Estimated by a model fitted to DFT

{"compound": "tetragonal Si₃Ge(110) [diamond structure (100)] on loellingite FeAs₂(010)", "method": "ML-estimated r2SCAN+rVV10", "work of separation (WoS) [J/m²]": 2.2}
{"compound": "AlF₃(112̄0) (rhombohedral trifluoride type) covered by Sr(111)", "method": "ML-estimated r2SCAN+rVV10", "remark": "this method failed a lab check: a work of adhesion's change between two substrates", "interfacial cleavage energy [J/m²]": 0.6}
{"compound": "Fm-3m Co(110) on Fm-3m LaMg3(110)", "method": "ML-estimated r2SCAN+rVV10", "work of separation (WoS) [J/m²]": 3}
{"compound": "monoclinic Nb₂Se₃(101̄) on orthorhombic Ba₂ZnAs₂(010)", "method": "ML-estimated r2SCAN+rVV10", "remark": "this method failed a lab check: work of separation", "work of separation (WoS) [J/m²]": 0.7}
{"compound": "cubic SrCl₂(110) on trigonal AlPO₄(101̄0)", "method": "ML-estimated r2SCAN+rVV10", "work of separation (WoS) [J/m²]": 0.8}
{"compound": "Mo-terminated Mo₃Si(001) (A15 type) covered by RuAl(110)", "method": "ML-estimated r2SCAN+rVV10", "remark": "this method has passed no lab check, and failed one on pairs that react", "interfacial cleavage energy [J/m²]": 3.9}
{"compound": "Pbcn V2C(110) on Pm-3m ScAl3(111)", "method": "ML-estimated r2SCAN+rVV10", "work of separation (WoS) [J/m²]": 3.4}
{"compound": "hexagonal NdGa₂(0001) on trigonal ZrS₂(0001)", "method": "ML-estimated r2SCAN+rVV10", "remark": "this method failed a lab check: work of separation", "work of separation (WoS) [J/m²]": 2}